Estimates, from a fitted model

# ML-estimated formation enthalpy [eV/atom]
Br5PbSb | -0.76
Ni5Sb3 | -0.28
HCV | -0.34
H4O10Te2Ti | -1.48
Li2O22Pr8S3 | -3.07
FeBrO | -1.25
F6Na2Ni | -2.27
Cl2Li2O5S | -1.23
C2Ir2 | 0.21
GdCoO2.908S0.06 | -2.61
CeCl6NaRb2 | -2.44
tetragonal NiSr2 (No. 129) | -0.05
Gd0.7Lu0.3CoO2.968 | -2.61
rubidium manganese trichloride | -1.93
BGeH7 | 0.09
Pd1.67Ga0.33 | -0.34
ReZn3 | -0.02
Cs3CuSe2 | -1.11
Rb12Ca3Sm2I24 | -1.72
BeCl5H3 | -1.10
MnMo2 | 0.03
Br3Cd | -0.94
rhodium tribromide | -0.59
Zn2H2O3 | -1.44
Cl7I4Rb3 | -1.16
CaCl6Hg9O12Sb2 | -1.07
OsSi2 | -0.39
Sb2Zn | -0.12
Mg2Si3 | -0.05
GeNi2S3 | -0.46
IrNa2S3 | -0.87